Task: estimate the ML-r2SCAN+rVV10 result for P4132 Mo3Al2C(100) on Fm-3m Al(111) (remark: this method failed a lab check).
Answer: work of separation W_sep 3.35 J/m²

Q: What does ML-r2SCAN with HSE06 band edges give for the AlGaSb2 (001)–NiZn interface (remark: this method failed a lab check)?
A: The Φ_Bn is 0.44 eV.

Task: estimate the ML-r²SCAN result for VMnCo4Ge2 (Amm2).
Answer: modulus of elasticity in shear 92 GPa

Q: What does an ML model of the study of a defect (r2SCAN+rVV10, against HSE06's band edges) give for H_i in Cu2AuTaTe4 (P-42m) (remark: further charges may be stable)?
A: The defect formation energy (DFE) with E_F at the center of the band gap, under defect-favoring growth conditions is 1.66 eV.

Task: estimate the ML-r2SCAN+rVV10 result for Mg2CdZnSeS3 (P21).
Answer: modulus of elasticity in shear 20.6 GPa

Task: estimate the ML-r²SCAN result for amorphous Si58Y28Ti14 oxynitride with 14% N (remark: a learned potential made the glass).
Answer: formation energy per atom (ΔE_f) -2.92 eV atom⁻¹

Q: What does ML-r²SCAN give for Sr2SnO3F2 (Pnma)?
A: The static ε_r is 10.4.

Q: What does ML-r2SCAN+rVV10 give for bilayer IrNiS4 (remark: this method failed a lab check)?
A: The ideal work of separation is 0.647 J/m².

Q: What does ML-r2SCAN+rVV10 give for P63/mmc MoSe2 (0001) covered by Pnma MoO3 (100) (remark: this method failed a lab check)?
A: The work of separation W_sep is 0.29 J/m².

Task: estimate the ML-r2SCAN+rVV10 result for Mg3Se2S (Cc).
Answer: modulus of elasticity in shear 18.4 GPa

Q: What does ML-r²SCAN give for Cs2GeSe3 (P-1)?
A: The bulk modulus is 12.5 GPa.

Task: estimate the ML-r2SCAN+rVV10 result for bilayer LiAlP2S6 (remark: this method failed a lab check).
Answer: ideal work of separation 0.230 J/m²

Q: What does ML-r²SCAN give for La6MgSb6Pd9Pt2 (P3m1)?
A: The predicted bandgap energy is 0.00 eV.

Task: estimate the ML-r²SCAN result for Ba7ZnNb16O48(101) surface (P1).
Answer: IP 6.57 eV

Q: What does ML-r2SCAN with HSE06 band edges give for Sr vacancy in SrSi(PO4)2 (C2/m) (in the growth that favours it most) (remark: further charges may be stable)?
A: The formation energy (E_F = E_g/2) is -0.71 eV.

Q: What does ML-r²SCAN give for the CdSe (0001)–NiGa interface?
A: The interfacial energy is 0.84 J/m².